# A fitted model's guesses

- NiPtY₂ [Fm3̄m, cubic]: ML-DFT-r2SCAN imaginary part of the dielectric function at 633 nm 11.7
- Hf3NiIr2Zn2Al [Amm2]: ML-DFT-r2SCAN imaginary part of the dielectric function at 633 nm 20.5
- Ba₄Ga₂Pt₁₄Si₇Y₂ [Pc, monoclinic]: ML-DFT-r2SCAN imaginary part of the dielectric function at 633 nm 15.8
- Ag₂Sc₂Sn₃ [Cmmm, orthorhombic]: ML-DFT-r2SCAN imaginary part of the dielectric function at 633 nm 23.1